monoclinic Gd<sub>2</sub>Y<sub>2</sub>H<sub>6</sub>C<sub>9</sub>O<sub>21</sub> (P2<sub>1</sub>/c, monoclinic)
functional: ML-r2SCAN
conduction-band density-of-states effective mass: 14 mₑ